Learned estimates of DFT results for known or invented materials.

| compound | functional | remark | result |
|---|---|---|---|
| Ba₀.₅Pb₀.₅Zr₀.₅Sn₀.₅O₃/SrHf₀.₂₅Ti₀.₇₅O₃ (substrate: Ba₀.₅Pb₀.₅Zr₀.₅Sn₀.₅O₃(001)) | an ML model of a dielectric-dependent hybrid + SOC | this method failed a lab check | valence band lineup (Ba₀.₅Pb₀.₅Zr₀.₅Sn₀.₅O₃ measured from SrHf₀.₂₅Ti₀.₇₅O₃) -0.1 eV |
| Sr0.5Ca0.5HfO3/YLuO3 on GdScO3(001) | an ML model of a dielectric-dependent hybrid + SOC | this method failed a lab check | valence band lineup (Sr₀.₅Ca₀.₅HfO₃ measured from YLuO₃) -1.0 eV |
| La₀.₅Bi₀.₅LuO₃/Ba₀.₅Pb₀.₅Hf₀.₇₅Sn₀.₂₅O₃ (substrate: Ba₀.₅Ca₀.₅ZrO₃(001)) | an ML model of a dielectric-dependent hybrid + SOC | this method failed a lab check | valence band lineup (La₀.₅Bi₀.₅LuO₃ measured from Ba₀.₅Pb₀.₅Hf₀.₇₅Sn₀.₂₅O₃) 0.7 eV |
| K0.5Ag0.5TaO3/BaHf0.75Sn0.25O3 on BaHf0.75Sn0.25O3(001) | an ML model of a dielectric-dependent hybrid + SOC | this method failed a lab check | valence band lineup (K₀.₅Ag₀.₅TaO₃ measured from BaHf₀.₇₅Sn₀.₂₅O₃) 0.6 eV |
| β-Al0.5In0.25Ga1.25O3/β-Al1.25In0.5Ga0.25O3 on β-Al2O3(001) | an ML model of a dielectric-dependent hybrid + SOC | this method failed a lab check | valence band lineup (β-Al₀.₅In₀.₂₅Ga₁.₂₅O₃ measured from β-Al₁.₂₅In₀.₅Ga₀.₂₅O₃) 0.1 eV |
| BaHf₀.₅Ge₀.₅O₃/Ba₀.₅Sr₀.₅Zr₀.₇₅Sn₀.₂₅O₃ (substrate: Ba₀.₅Pb₀.₅ZrO₃(001)) | an ML model of a dielectric-dependent hybrid + SOC | this method failed a lab check | valence band lineup (BaHf₀.₅Ge₀.₅O₃ measured from Ba₀.₅Sr₀.₅Zr₀.₇₅Sn₀.₂₅O₃) 0.3 eV |
| AgNbO₃/Ba₀.₅Sr₀.₅Zr₀.₇₅Sn₀.₂₅O₃ (substrate: PrScO₃(001)) | an ML model of a dielectric-dependent hybrid + SOC | this method failed a lab check | valence band lineup (AgNbO₃ measured from Ba₀.₅Sr₀.₅Zr₀.₇₅Sn₀.₂₅O₃) 1.3 eV |
| β-Al₁.₂₅In₀.₂₅Ga₀.₅O₃/β-Al₁.₂₅In₀.₅Ga₀.₂₅O₃ (substrate: β-Ga₂O₃(001)) | an ML model of a dielectric-dependent hybrid + SOC | this method failed a lab check | valence band lineup (β-Al₁.₂₅In₀.₂₅Ga₀.₅O₃ measured from β-Al₁.₂₅In₀.₅Ga₀.₂₅O₃) -0.1 eV |
| La₀.₅Bi₀.₅Lu₀.₅Y₀.₅O₃/BaZrO₃ (substrate: PbZrO₃(001)) | an ML model of a dielectric-dependent hybrid + SOC | this method failed a lab check | valence band lineup (La₀.₅Bi₀.₅Lu₀.₅Y₀.₅O₃ measured from BaZrO₃) 1.1 eV |
| K0.5Ag0.5TaO3/AgNbO3 on SrSnO3(001) | an ML model of a dielectric-dependent hybrid + SOC | this method failed a lab check | valence band lineup (K₀.₅Ag₀.₅TaO₃ measured from AgNbO₃) -0.6 eV |
| BaTi₀.₅Ge₀.₅O₃/PbZrO₃ (substrate: AgNbO₃(001)) | an ML model of a dielectric-dependent hybrid + SOC | this method failed a lab check | valence band lineup (BaTi₀.₅Ge₀.₅O₃ measured from PbZrO₃) -0.9 eV |
| PbSnO₃/SrZr₀.₇₅Hf₀.₂₅O₃ (substrate: BaSnO₃(001)) | an ML model of a dielectric-dependent hybrid + SOC | this method failed a lab check | valence band lineup (PbSnO₃ measured from SrZr₀.₇₅Hf₀.₂₅O₃) 0.9 eV |